Learned estimates of DFT results for materials that may not exist (not simulated directly)

When Cu as a dilute alloying solute in W is calculated with ML-DFT (r2SCAN), the dissolution energy from the elemental solute is 1.63 eV.

We ran ML-HSE06 with spin–orbit coupling on the aluminum arsenide/AlAsSb (62.5% Sb) interface on a (001) InAs substrate (remark: this method failed a lab check) and found that its band offset VBM(AlAs) − VBM(AlAs<sub>0.375</sub>Sb<sub>0.625</sub>) is -0.29 eV.

We ran ML-DFT (r2SCAN) on a film of pentatitanium trisilicide on CdZnTe<sub>2</sub> (001) and found that its γ<sub>int</sub> is 0.72 J/m^2.

We ran ML-hybrid DFT (HSE06) on the Mg1 Ni2 O4(011) surface (Cccm) (from the bulk band edges) and found that its IP is 7.07 eV.